Machine-learning estimates, not calculations

* bixbyite In2O3 (space group Ia-3), nearest-neighbor pair of substitutional S on the O sublattice and a P_O substitution: ML-predicted HSE06 (remark: shallow levels aren't counted) ε(+1/-1) referenced to the valence band edge 2.47 eV
* diamond (C), nearest-neighbor pair of Na in place of one C atom and Al replacing a C atom: ML-estimated HSE06 fixed-charge binding energy for Al_C(0) + Na_C(+2) → Al_C–Na_C(+2) 4.91 eV
* diamond cubic Si (space group Fd-3m), interstitial Cu next to interstitial Cu: estimated HSE06 binding energy associated with Cu_i(+1) + Cu_i(+1) → Cu_i–Cu_i(+2) -0.21 eV
* 3C-SiC (space group F-43m), interstitial Cr in the first coordination shell of an extra Cu atom between lattice sites: ML-estimated HSE06 association energy for Cr_i(+1) + Cu_i(+1) → Cr_i–Cu_i(+2) 0.16 eV
* theta-Al2O3, Sr_Al substitutional defect directly beside Zn on the Al sublattice: ML-predicted HSE06 binding energy of the neutral pair 0.71 eV
* zircon, ZrSiO4, C_Zr substitution paired with La in place of one Si atom: ML-HSE06 (remark: shallow levels aren't counted) 0/-1 level below the conduction band minimum 4.64 eV
* bixbyite Sc2O3, C_O with a neighbouring V_O with charge 0: ML-predicted r2SCAN diffusion barrier 2.05 eV
* Hf0.5Zr0.5O2 in hafnia's polar orthorhombic form, with Hf and Zr in alternate (001) planes, substitutional Sb on the Zr site next to C substituting for O: surrogate HSE06 fixed-charge binding energy (q = -1) 1.63 eV
* m-HfO2, interstitial Cu next to interstitial Mn: ML-HSE06 complex binding energy, Cu_i(+1) + Mn_i(+2) → Cu_i–Mn_i(+3) -0.03 eV
* 2H-MoS2 (space group P63/mmc), Ge on Mo's site next to Si on Mo's site: ML-HSE06 stabilization energy of the pair in Ge_Mo(-2) + Si_Mo(-1) → Ge_Mo–Si_Mo(-3) -0.41 eV
* zinc-blende ZnS, N atom at an interstitial site in the -3 charge state: surrogate HSE06 hopping barrier for long-range diffusion 1.67 eV
* InGaZnO4 (space group P2/m), W migration by the interstitial mechanism, ordered crystalline, charge +2: ML-estimated HSE06 migration barrier 1.23 eV
* rutile SnO2, Mn substituting for Sn and a single Y atom replacing Sn on neighbouring sites: ML-predicted HSE06 (remark: shallow levels aren't counted) ε(+1/0) − E_V 0.81 eV
* monoclinic ZrO2, substitutional Hf on the Zr sublattice paired with an O_Zr substitution: ML-estimated HSE06 binding energy (positive if they attract) (Fermi level at mid-gap) 0.09 eV
* HfSiO4 (space group I41/amd), Cl on O's site next to Sc on Si's site: ML-HSE06 binding energy associated with Cl_O(+1) + Sc_Si(-1) → Cl_O–Sc_Si(0) 0.95 eV
* zinc-blende GaP, +2 state of Be_int: surrogate HSE06 migration barrier 0.8 eV
* wurtzite AlN, Mn_Al substitution beside arsenic on the aluminum site: estimated HSE06 reaction energy gain for As_Al(-1) + Mn_Al(-1) → As_Al–Mn_Al(-2) 0.1 eV
* SiO2 (space group P3221), Br migration by the vacancy mechanism, α-quartz, on O's site, paired with a vacancy of O, charge +3: ML-estimated r2SCAN migration enthalpy 3.52 eV
* wurtzite BeO, As on O's site next to Sb on Be's site: ML-predicted HSE06 (remark: shallow levels aren't counted) transition level above valence band (+2/0) 4.11 eV
* bixbyite Y2O3, C_O-Ca_Y complex: ML-HSE06 binding energy (positive if they attract) (between neutral defects) 3.22 eV
* diamond-cubic Ge (space group Fd-3m), As occupying one Ge site and Te at a site normally held by Ge side by side: ML-predicted HSE06 E_B (neutral) 0.29 eV
* GaN, +2 state of Ba on interstitial sites, wurtzite: surrogate r2SCAN energy barrier for diffusion (excluding formation) 1.13 eV
* beta-Ga2O3 (space group C2/m), nearest-neighbor pair of a C atom at an interstitial site and Mn in place of one Ga atom: surrogate HSE06 charge-conserving binding energy for Mn_Ga(-1) + C_i(0) → Mn_Ga–C_i(-1) 0.43 eV
* SiGe (space group F-43m), migration of interstitial O, ordered zinc-blende, charge -2: estimated r2SCAN migration barrier 1.78 eV